ML-r2SCAN meta-GGA gives cubic VAmSr2O6 [Fm-3m] a G of 72 GPa.
ML-r2SCAN meta-GGA predicts that monoclinic barium hexaselenodiphosphate(IV) [P21/c] has a G of 12.9 GPa.